Rough figures, taken from calculations and perturbed at random

Calculations on the Te_Si-V_Si complex in diamond cubic Si with approximate HSE06 yield a binding energy (positive if they attract) (Fermi level at the valence band's top) of 1.24 eV.